Rough figures, taken from calculations and perturbed at random

Task: estimate the approximate r2SCAN result for Cl_O bound to a nearest-neighbour O vacancy [+3] in rock-salt MgO.
Answer: rate-limiting migration barrier (in all three dimensions) 1.69 eV